Machine-learning estimates, not calculations

Compound  Theory  Remark  Result
Re-terminated ReB2(0001) (rhenium diboride structure)–Hf(0001) interface  ML-estimated r²SCAN+rVV10  this method has passed no lab check, and failed one on pairs that react  interface separation energy 5.08 J/m^2
rhombohedral Ni3C(01-12) with a B35 CoSn(10-10) overlayer  ML-estimated r²SCAN+rVV10  -  work of separation per unit area 3.25 J/m^2
Na2O(111) (antifluorite structure)–Ni(001) interface  ML-estimated r²SCAN+rVV10  this method failed a lab check: a work of adhesion's change between two substrates  interface separation energy 0.68 J/m^2
monoclinic Lu2WO6(101) with a MgCu2-type HfMo2(110) overlayer  ML-estimated r²SCAN+rVV10  this method failed a lab check: work of separation  work of separation per unit area 2.78 J/m^2
tetragonal BiOBr(001) with a tetragonal CuAl2(101) overlayer  ML-estimated r²SCAN+rVV10  this method failed a lab check: work of separation  work of separation per unit area 0.26 J/m^2
orthorhombic ThSe2(100) with an α-V3S(110) overlayer  ML-estimated r²SCAN+rVV10  this method failed a lab check: work of separation  work of separation per unit area 1.27 J/m^2
Fm-3m Co2FeAl(110) on I-42d CdGeAs2(100)  ML-estimated r²SCAN+rVV10  this method failed a lab check: work of separation  work of separation per unit area 2.37 J/m^2
cubic MgAg(110) with a hexagonal ZrB2(10-11) overlayer  ML-estimated r²SCAN+rVV10  -  work of separation per unit area 2.51 J/m^2
Tl(0001) on Nb2C(01−12) (anti-CdI2 structure)  ML-estimated r²SCAN+rVV10  this method has passed no lab check, and failed one on pairs that react  interface separation energy 1.92 J/m^2
orthorhombic perovskite NdRhO3(001) with a cubic Ge(110) overlayer  ML-estimated r²SCAN+rVV10  -  work of separation per unit area 2.06 J/m^2
CuAu-I-type MnPt(001) with an orthorhombic HfSi2(001) overlayer  ML-estimated r²SCAN+rVV10  -  work of separation per unit area 3.45 J/m^2
I4/mcm Zr2Ni(101) on I4/mmm Hf3Te2(001)  ML-estimated r²SCAN+rVV10  -  work of separation per unit area 1.36 J/m^2